crystal, theory, electron barrier height [eV]
Hf(0001)/SiC(11−20) (4H structure), ML-r2SCAN+rVV10 with HSE06 band edges, 1.26
Re(0001)/C(110) (diamond structure), ML-r2SCAN+rVV10 with HSE06 band edges, 4.21
Al(001)/Ca-terminated CaZrO3(010) (orthorhombic perovskite structure), ML-r2SCAN+rVV10 with HSE06 band edges, 0.98
Bi(0001)/ZrO2(210) (polar orthorhombic hafnia structure), ML-r2SCAN+rVV10 with HSE06 band edges, 2.22
Ga(010)/LaOBr(001) (matlockite structure), ML-r2SCAN+rVV10 with HSE06 band edges, 1.90
Pd(111)/V2O5(001) (shcherbinaite structure), ML-r2SCAN+rVV10 with HSE06 band edges, 0.54
Pd(001)/Li2O(110) (antifluorite structure), ML-r2SCAN+rVV10 with HSE06 band edges, 4.05
Ag(001)/MgWO4(−111) (wolframite structure), ML-r2SCAN+rVV10 with HSE06 band edges, 0.54
Y(0001)/SiC(11−20) (4H structure), ML-r2SCAN+rVV10 with HSE06 band edges, 1.66
Ta(110)/CaTiO3(001) (orthorhombic perovskite structure), ML-r2SCAN+rVV10 with HSE06 band edges, -0.01
Pb(001)/ZnWO4(010) (wolframite structure), ML-r2SCAN+rVV10 with HSE06 band edges, 0.48
CuZn(110)/LiF(001) (rock salt structure), ML-r2SCAN+rVV10 with HSE06 band edges, 6.29